# A fitted model's guesses for real and hypothetical materials (not first-principles results)

[ML-r²SCAN] ZrSn2O6 (P-1): ΔH_f = -2.44 eV/atom
[ML-r2SCAN+rVV10] Fd-3m CoAl2O4 (110)/Fd-3m Mg2GeO4 (110) junction (remark: this method failed a lab check): work of separation (WoS) = 4.53 J m-2
[ML-HSE] Zn4Te3Se (#160): predicted band gap E_g = 1.70 eV
[an ML model of a learned potential] amorphous As39Cr13S48: specific mass = 3.30 g/cm^3
[an ML model of a dielectric-dependent hybrid+SOC] BaTiO3–NaSb0.5Ta0.5O3 heterointerface (substrate: BaTiO3(001)) (remark: this method failed a lab check): VBM of BaTiO3 relative to NaTa0.5Sb0.5O3 = 0.73 eV
[ML-HSE06+SOC] Ga0.1875In0.8125As–In0.0625Al0.9375As0.0625Sb0.9375 heterointerface (substrate: Si(110)) (remark: this method failed a lab check): CBM of In0.0625Al0.9375As0.0625Sb0.9375 relative to In0.8125Ga0.1875As = 0.27 eV
[ML-r²SCAN] Ag2V4O11 (silver vanadium oxide) (#12), at T = 300 K: phonon thermal conductivity of the isotopically pure crystal = 1.78 W m⁻¹ K⁻¹
[ML-HSE] LiSbTeO6 (#146): predicted band gap E_g = 3.53 eV